These calculated values have been blurred a little, so none is exact

| compound | space group | case | method | remark | result |
|---|---|---|---|---|---|
| rutile stannic oxide | - | interstitial iron diffusion, charge state +2, unpaired electrons: 4 | approximate r2SCAN | In r2SCAN, at the highest saddle, a mostly filled level lies 0.29 eV above the host's conduction edge, so with that method's gap the defect may not hold this charge there | migration barrier along [0 0 1] 0.62 eV |
| GaAs | F-43m | Ta migration by the interstitial mechanism, zinc-blende, charge +2, unpaired electrons: 3 | approximate r2SCAN | If the spin changes on the way, to 1 unpaired electrons, the barrier in r2SCAN could be as low as 1.73 eV | 3D migration barrier 2.85 eV |